Estimates for ideal, clean interfaces

ML-predicted r2SCAN+rVV10 predicts that the VN (100) (Fm-3m)/Ir3Ge7 (100) (Im-3m) interface has a work of interfacial separation of 1.47 J/m2.